Surrogate-model predictions

ML-estimated r2SCAN predicts that substitutional Mn on the Mg sublattice diffusing with a Mg vacancy, q = -2 in MgO (Fm-3m) (rock-salt) has a migration barrier of 1.99 eV.
ML-r2SCAN gives Hf(C) diffusing via V(C) in the +2 charge state in SiC (3C) a kinetic barrier to long-range diffusion of 6.48 eV.
ML-HSE06 predicts that Ge_int with charge +2 in bixbyite In2O3 has a rate-limiting migration barrier of 1.29 eV.
ML-r2SCAN gives Fe(i) with charge 0 in ZnSe (zinc-blende) a long-range migration barrier of 0.52 eV.
estimated r2SCAN gives the +3 state of the Ta interstitial in CaF2 (fluorite-type) a diffusion barrier of 2.29 eV.